Estimated by a model fitted to DFT

Ta₄AlC₃ (0001) (P6₃/mmc)/Co₂Al₉ (101) (P2₁/c)
functional: estimated r2SCAN+rVV10
W_sep: 4.29 J/m^2

Sr₂In₂O₅ (100) (Ima2)/AlAs (110) (F4̄3m)
functional: estimated r2SCAN+rVV10
W_sep: 2.51 J/m^2

PtSn (101̄0) (P6₃/mmc)/ZnGeP₂ (100) (I4̄2d)
functional: estimated r2SCAN+rVV10
remark: this method failed a lab check: work of separation
W_sep: 1.49 J/m^2

SrGa₄ (112) (I4/mmm)/Nb (110) (Im3̄m)
functional: estimated r2SCAN+rVV10
W_sep: 2.67 J/m^2

Sb (0001)–Fe2P-type Pd₂Si (0001) interface
functional: estimated r2SCAN+rVV10
remark: this method has passed no lab check, and failed one on pairs that react
W_sep: 1.26 J/m^2

F-43m InAs(110) on I-42d AgInSe2(110)
functional: estimated r2SCAN+rVV10
W_sep: 1.1 J/m^2

Fm-3m LuN(100) on Pna21 CdP2(100)
functional: estimated r2SCAN+rVV10
W_sep: 0.74 J/m^2

Ni₃P (100) (I4̄)/Li₂Se (110) (Fm3̄m)
functional: estimated r2SCAN+rVV10
remark: this method failed a lab check: work of separation
W_sep: 1.15 J/m^2

Hf₃Te₂ (001) (I4/mmm)/Cu₂GeTe₃ (010) (Imm2)
functional: estimated r2SCAN+rVV10
W_sep: 0.31 J/m^2

Ti₅Al₂C₃ (0001) (R3̄m)/KMnF₃ (111) (Pm3̄m)
functional: estimated r2SCAN+rVV10
remark: this method failed a lab check: work of separation
W_sep: 2.63 J/m^2

TaSi₂ (101̄0) (P6₄22)/Nb₃B₂ (100) (P4/mbm)
functional: estimated r2SCAN+rVV10
W_sep: 4.9 J/m^2

Ce(111) on B-ended YB2(0001) (aluminium diboride structure)
functional: estimated r2SCAN+rVV10
remark: this method has passed no lab check, and failed one on pairs that react
W_sep: 5.7 J/m^2

Zr (101̄0) (P6₃/mmc)/Cr₂O₃ (011̄2) (R3̄c)
functional: estimated r2SCAN+rVV10
remark: this method failed a lab check: work of separation
W_sep: 4.06 J/m^2

BaGeO₃ (001) (P2₁2₁2₁)/LaOS (110) (Cmce)
functional: estimated r2SCAN+rVV10
W_sep: 0.93 J/m^2

ZrN (100) (Fm3̄m)/XeIF₇ (001) (I4/m)
functional: estimated r2SCAN+rVV10
remark: this method failed a lab check: work of separation
W_sep: 1.33 J/m^2

Pt₃Ge (101) (I4/mcm)/LaRh₂ (111) (Fd3̄m)
functional: estimated r2SCAN+rVV10
W_sep: 3.4 J/m^2

NbRu (101) (P4/mmm)/NbN (101̄0) (P6̄m2)
functional: estimated r2SCAN+rVV10
W_sep: 3.61 J/m^2

Ti₃SiC₂ (0001) (P6₃/mmc)/HfRu (110) (Pm3̄m)
functional: estimated r2SCAN+rVV10
W_sep: 4.62 J/m^2

ScTaO₄ (010) (P2/c)/SiO₂ (001) (P4₁2₁2)
functional: estimated r2SCAN+rVV10
W_sep: 2.85 J/m^2

Pmn21 Te2SO7(010) on P-4m2 CdZnTe2(001) [zincblende (100)]
functional: estimated r2SCAN+rVV10
W_sep: 0.19 J/m^2

V (110) (Im3̄m)/Nb₃Te (100) (Pm3̄n)
functional: estimated r2SCAN+rVV10
W_sep: 4.13 J/m^2

Ti₃Se₄ (101̄0) (P6₃/m)/IrF₃ (011̄2) (R3̄c)
functional: estimated r2SCAN+rVV10
remark: this method failed a lab check: work of separation
W_sep: 1.91 J/m^2

Rh₂S₃ (100) (Pbcn)/Ba₂ZrO₄ (001) (I4/mmm)
functional: estimated r2SCAN+rVV10
W_sep: 0.97 J/m^2

Ga (010)–molybdenum disilicide-type MoSi₂ (001) interface
functional: estimated r2SCAN+rVV10
remark: this method has passed no lab check, and failed one on pairs that react
W_sep: 2.15 J/m^2